Machine-learning estimates, not calculations

According to ML-predicted r²SCAN+rVV10, Im-3m Ta(111) on Cmcm CaAg(001) has a work per unit area to separate the interface into two free surfaces of 2.2 J/m2.
At the ML-predicted r²SCAN+rVV10 level, orthorhombic Y3TaO7(100) with a C15 PrPt2(110) overlayer (remark: this method failed a lab check: work of separation) shows a work per unit area to separate the interface into two free surfaces of 2.2 J/m2.
According to ML-predicted r²SCAN+rVV10, hexagonal close-packed Lu(10-11) with a hexagonal Ho(0001) overlayer has a work per unit area to separate the interface into two free surfaces of 2.6 J/m2.
According to ML-predicted r²SCAN+rVV10, InSe(0001) [P-6m2] with a cubic NiAl(110) overlayer (remark: this method failed a lab check: work of separation) has a work per unit area to separate the interface into two free surfaces of 0.3 J/m2.
According to ML-predicted r²SCAN+rVV10, tetragonal MgF2(101) with a wurtzite-derived Mg2PN3(100) overlayer has a work per unit area to separate the interface into two free surfaces of 1.6 J/m2.
According to ML-predicted r²SCAN+rVV10, the Cd(0001)–CdF2(111) interface (remark: this method failed a lab check: a work of adhesion's change between two substrates) has a reversible work per unit area to separate the interface into two free surfaces of 0.6 J/m2.
According to ML-predicted r²SCAN+rVV10, tetragonal Ta2B(001) with an orthorhombic perovskite SrRuO3(010) overlayer has a work per unit area to separate the interface into two free surfaces of 6.6 J/m2.
At the ML-predicted r²SCAN+rVV10 level, rhombohedral SrZrN2(10-14) with a hexagonal Dy(10-10) overlayer (remark: this method failed a lab check: work of separation) shows a work per unit area to separate the interface into two free surfaces of 1.6 J/m2.
According to ML-predicted r²SCAN+rVV10, tetragonal Ba3In2O6(001) with a B2 SmRh(111) overlayer (remark: this method failed a lab check: work of separation) has a work per unit area to separate the interface into two free surfaces of 2 J/m2.
At the ML-predicted r²SCAN+rVV10 level, I4/mcm Ta2Si(112) on C2/m TaAs2(10-1) shows a work per unit area to separate the interface into two free surfaces of 2.9 J/m2.
According to ML-predicted r²SCAN+rVV10, orthorhombic ScGe(001) with a Cu3Au-type VIr3(110) overlayer has a work per unit area to separate the interface into two free surfaces of 4.4 J/m2.
At the ML-predicted r²SCAN+rVV10 level, the Pb(111)–CaMoO4(001) interface (remark: this method failed a lab check: a work of adhesion's change between two substrates) shows a reversible work per unit area to separate the interface into two free surfaces of 0.3 J/m2.